{"formula": "CeClI3", "sg": "C2/m, #12", "xc": "ML-r2SCAN+SOC", "r2SCAN Eg w/ SOC [eV]": 0.4}
{"formula": "AuCuGa2S4", "sg": "I-4, #82", "xc": "ML-r2SCAN+SOC", "r2SCAN Eg w/ SOC [eV]": 0.8}
{"formula": "C9H20Cl5N", "sg": "I-4, #82", "xc": "ML-r2SCAN+SOC", "r2SCAN Eg w/ SOC [eV]": 4.9}
{"formula": "Ca5O4Br2", "sg": "Ibam", "xc": "ML-r2SCAN+SOC", "r2SCAN Eg w/ SOC [eV]": 4.2}
{"formula": "C11H9BrN4S", "sg": "Pc, #7", "xc": "ML-r2SCAN+SOC", "r2SCAN Eg w/ SOC [eV]": 2.7}
{"formula": "Rb2BaAsH", "sg": "Cmcm", "xc": "ML-r2SCAN+SOC", "r2SCAN Eg w/ SOC [eV]": 1.3}
{"formula": "NbO24Sb3Si6", "sg": "R3, #146", "xc": "ML-r2SCAN+SOC", "r2SCAN Eg w/ SOC [eV]": 3.0}
{"formula": "CsO2V", "sg": "P212121, #19", "xc": "ML-r2SCAN+SOC", "r2SCAN Eg w/ SOC [eV]": 1.1}
{"formula": "Cs3NbSe4", "sg": "Pnma, #62", "xc": "ML-r2SCAN+SOC", "r2SCAN Eg w/ SOC [eV]": 2.4}
{"formula": "FeGa2SeO3", "sg": "P1", "xc": "ML-r2SCAN+SOC", "r2SCAN Eg w/ SOC [eV]": 0.7}
{"formula": "CsAlW2O8 (cesium aluminum tungstate)", "sg": "P3m1, #156", "xc": "ML-r2SCAN+SOC", "r2SCAN Eg w/ SOC [eV]": 5.1}
{"formula": "Ba4Tl3InF20", "sg": "C2/m", "xc": "ML-r2SCAN+SOC", "r2SCAN Eg w/ SOC [eV]": 3.5}
{"formula": "Be4In6O12Se", "sg": "I-43m, #217", "xc": "ML-r2SCAN+SOC", "r2SCAN Eg w/ SOC [eV]": 2.1}
{"formula": "ZnBeO2", "sg": "Pna21", "xc": "ML-r2SCAN+SOC", "r2SCAN Eg w/ SOC [eV]": 3.6}
{"formula": "As2Se5Si", "sg": "C2, #5", "xc": "ML-r2SCAN+SOC", "r2SCAN Eg w/ SOC [eV]": 1.5}
{"formula": "RaTi3In6O17", "sg": "R3c", "xc": "ML-r2SCAN+SOC", "r2SCAN Eg w/ SOC [eV]": 1.4}
{"formula": "KLaSnTe3", "sg": "P21/m, #11", "xc": "ML-r2SCAN+SOC", "r2SCAN Eg w/ SOC [eV]": 1.2}
{"formula": "RaReF6", "sg": "R-3m", "xc": "ML-r2SCAN+SOC", "r2SCAN Eg w/ SOC [eV]": 2.5}
{"formula": "Br6IPa", "sg": "C2/m, #12", "xc": "ML-r2SCAN+SOC", "r2SCAN Eg w/ SOC [eV]": 1.5}
{"formula": "ZrOS (zirconium oxide sulfide)", "sg": "P4/nmm, #129", "xc": "ML-r2SCAN+SOC", "r2SCAN Eg w/ SOC [eV]": 1.1}
{"formula": "Pb2Ga5O9Br", "sg": "Pnn2", "xc": "ML-r2SCAN+SOC", "r2SCAN Eg w/ SOC [eV]": 3.5}
{"formula": "Ca2F20SeZr3", "sg": "C2/c, #15", "xc": "ML-r2SCAN+SOC", "r2SCAN Eg w/ SOC [eV]": 5.2}
{"formula": "Cs2K3NpO6", "sg": "C2/m, #12", "xc": "ML-r2SCAN+SOC", "r2SCAN Eg w/ SOC [eV]": 1.2}
{"formula": "Li2SrCaBi2", "sg": "P-3m1", "xc": "ML-r2SCAN+SOC", "r2SCAN Eg w/ SOC [eV]": 0.2}